glassy Te0.55Y0.31Ta0.14O1.54N0.25 by ML-HSE06 (remark: a learned potential made the glass) -> estimated bandgap with tail states 3.42 eV
amorphous Y41Ge27Si27Ti5 oxide by ML-HSE06 (remark: a learned potential made the glass) -> estimated bandgap with tail states 5.07 eV